Estimates, from a fitted model

# ML-estimated bulk modulus K [GPa]; ML-estimated microhardness [GPa]; ML-estimated Debye temperature [K]; ML-estimated ΔH_f [eV per atom]
Co0.8256Mn0.0344Te: 62, 3.49, 233, -0.20
Cu0.9Co0.1: 144, 3.62, 344, 0.04
FeCd3Se4O12: 53, 2.97, 286, -1.21
Li4Na2S3: 36.7, 1.35, 478, -1.45
Pm-3m F1.8Pt0.3Sc2.2: 102, 5.8, 423, -2.65
Ba2YGeN: 53, 3.69, 239, -0.95
Gd3In5O12: 158, 9.6, 414, -2.66
Sc0.42Zr0.3F3.58: 31.9, 2.75, 342, -3.29